A fitted model's guesses (not calculations):

amorphous In41Sn34Zn25 oxide by ML-r2SCAN+rVV10 (remark: a learned potential made the glass) => Young's modulus E 112 GPa